The following values are all machine-learning estimates of the named functional's results, rather than calculations or measurements. Some random noise has been added.

The ML-estimated r2SCAN number for the segregation energy of an interface between YSb and Si(111) containing an interstitial Pd atom (remark: an idealized interface) is -1.7 eV.
The table lists the ML-estimated r2SCAN work of separation after relaxation for the Au(111)/Ni2Si(210) (Co2Si structure) interface after the addition of 3.2e14 O atoms per square centimetre (remark: not checked against measurements) as about 1.4 J/m2.
For a single As atom replacing Si paired with the Y-on-Si substitution at nearest-neighbour distance in α-quartz SiO2, the pair binding energy (energy of the isolated neutral defects minus that of the neutral pair) at the ML-estimated HSE06 level of theory is 6.1 eV.
Note on the Ba(110)/VC(110) (rock salt structure) interface with Cl at 1.83 monolayer coverage (remark: not checked against measurements): work of separation (relaxed, with the impurity staying on whichever surface gives the lower energy) with ML-estimated r2SCAN is 1.5 J/m².
What does ML-estimated HSE06 give for the defect binding energy (pair and separate parts all uncharged, positive means bound) of a pair of adjacent defects in zinc-blende ZnS comprising one F atom in place of a host S atom and one N atom in place of a host S atom? 3.14 eV.
